Learned estimates of DFT results (not first-principles results)

Te solute in Ta at 450 K
functional: ML-r2SCAN
free energy change per solute atom on segregation from the bulk to grain boundaries: -1.0 eV

Al₂O₃ covered by Be₃Ti
functional: ML-r2SCAN
remark: a learned potential made the glass
unrelaxed W_sep: 3.0 J/m2

InAlGeO5 [Pbam]
functional: ML-r²SCAN+U, with HSE06's ε∞
static εr: 10

rhombohedral Mg₂Ni₁₃Sr₃ [R3̄m, No. 166]
functional: ML-r2SCAN
G-modulus: 49 GPa

amorphous Bi–Sr (94 at.% Bi and 6 at.% Sr)
functional: ML-r²SCAN with HSE06's shift
remark: a learned potential made the glass; this method failed a lab check
estimated Tauc-plot optical bandgap: 0.9 eV

amorphous Mg54B36N10 oxide
functional: ML-r²SCAN with HSE06's shift
remark: a learned potential made the glass; this method failed a lab check
estimated Tauc-plot optical bandgap: 5.2 eV

Ni(111)/TiS₃ monolayer junction
functional: ML-r²SCAN+rVV10
unrelaxed work of adhesion: 2.3 J/m2

GaSb/Zn₀.₆₈₇₅Cd₀.₃₁₂₅Se₀.₂₅Te₀.₇₅, pseudomorphic on GaAs(001)
functional: ML-HSE06+SOC
remark: this method failed a lab check
valence-band edge of the first layer above that of the second layer: 1.0 eV

orthorhombic AuBiPtS₃ [P2₁2₁2₁, No. 19], (010) surface, from the bulk band edges
functional: ML-r2SCAN
ionization energy: 5.7 eV

cubic Ba₃OPt [Pm3̄m, No. 221]
functional: ML-HSE06
estimated energy band gap: 0.0 eV

ZnₓMg₁₋ₓS (x = 0.375)/In₀.₁₂₅Al₀.₇₅Ga₀.₁₂₅As₀.₆₂₅Sb₀.₃₇₅, pseudomorphic on ZnS(110)
functional: ML-HSE06+SOC
remark: this method failed a lab check
conduction-band edge of the second layer above that of the first layer: -0.5 eV

ScN [P-62c], (0001) surface
functional: ML-r²SCAN+D4
ionization energy: 4.1 eV

tetragonal GeO₅Y₂ [I4₁/a, No. 88]
functional: ML-DD-r²SCANH with spin-orbit coupling
estimated energy band gap: 6.8 eV

amorphous BiSiCaOx (Bi:Si:Ca = 46:34:20)
functional: ML-r2SCAN
remark: a learned potential made the glass
total dielectric constant (electronic + ionic): 15

tetragonal AuCr₃S [I4/mcm, No. 140], Au–Cr exchange defect, charge: 0
functional: ML-r2SCAN
total energy change on exchanging the positions of two nearby atoms: 1.3 eV

tetragonal Au₄Cu [I4/mmm, No. 139]
functional: ML-r2SCAN
ΔEf: 0.0 eV per atom